Estimated by a model fitted to DFT

Calculations on a complex of In substituting for Hf and a N interstitial in monoclinic HfO2 with ML-HSE06 (remark: shallow levels aren't counted) yield a +3/+2 charge-state transition energy above the VBM of 0.12 eV.
With ML-predicted HSE06, we obtain for the Ba_Mg-La_Mg complex in rock-salt MgO (remark: shallow levels aren't counted) a ε(0/-1) referenced to the valence band edge of 6.51 eV.
With ML-HSE06, we obtain for scandium replacing an aluminum atom beside beryllium at an aluminum site in wurtzite AlN (remark: shallow levels aren't counted) a thermodynamic 0/-1 level above the valence band of 1.04 eV.
Calculations on a single Fe atom replacing La and Ca substituting for La side by side in A-type La2O3 with ML-estimated HSE06 (remark: shallow levels aren't counted) yield a E(+1/0) − E_VBM of 0.8 eV.
With surrogate HSE06, we obtain for the Ge-on-Al substitution and C at a site normally held by O side by side in θ-Al2O3 (remark: shallow levels aren't counted) a location of ε(+1/0) above the valence band edge of 2.63 eV.
Calculations on the nearest-neighbour pair of the Mn interstitial and K at a site normally held by Ga in wurtzite GaN with estimated HSE06 (remark: shallow levels aren't counted) yield a transition level above valence band (0/-1) of 2.69 eV.
With ML-HSE06, we obtain for Li in place of one Sc atom next to a N_O substitution in bixbyite Sc2O3 (remark: shallow levels aren't counted) a thermodynamic 0/-1 level above the valence band of 2.69 eV.
With estimated HSE06, we obtain for Se replacing a N atom beside an Al_B substitution in BN [F-43m] (remark: shallow levels aren't counted) a ε(+1/-1) above the valence band maximum of 5.34 eV.
With surrogate HSE06, we obtain for the Hf_Zn-Si_Zn complex in cubic ZnS (remark: shallow levels aren't counted) a thermodynamic +4/+2 level above the valence band of 1.43 eV.
Calculations on Al-site Sc paired with the vanadium interstitial in rhombohedral lanthanum aluminate [R-3c] with estimated HSE06 hybrid DFT (remark: shallow levels aren't counted) yield a transition level above valence band (+3/+2) of 2.26 eV.
Calculations on the nearest-neighbour configuration of interstitial Mn and a single Li atom replacing Zr in HfZrO4 [Pc] (an ordered alloy) with estimated HSE06 (remark: shallow levels aren't counted) yield a location of ε(-2/-3) above the valence band edge of 4.41 eV.
Calculations on the Si-on-Mo substitution immediately neighbouring Ga at a site normally held by Mo in 2H-MoS2 [P63/mmc] with ML-estimated HSE06 (remark: shallow levels aren't counted) yield a -1/-2 charge-state transition energy above the VBM of 0.53 eV.
Calculations on Br on O's site next to Sr on Ga's site in InGaZnO4 [P2/m] (an ordered alloy) with estimated HSE06 (remark: shallow levels aren't counted) yield a +3/+2 level, VBM-referenced of 0.27 eV.
Calculations on a sodium atom at an interstitial site beside iodine substituting for oxygen in bixbyite In2O3 with ML-estimated HSE06 (remark: shallow levels aren't counted) yield a transition level above valence band (+4/+2) of 0.28 eV.
Calculations on substitutional W on the Ga sublattice paired with Y substituting for Ga in zinc-blende GaP [F-43m] with estimated HSE06 (remark: shallow levels aren't counted) yield a transition level above valence band (+1/0) of 1.47 eV.
With estimated HSE06, we obtain for Zn on Si's site next to interstitial Ni in hafnon (HfSiO4) (remark: shallow levels aren't counted) a location of ε(-1/-2) above the valence band edge of 4.56 eV.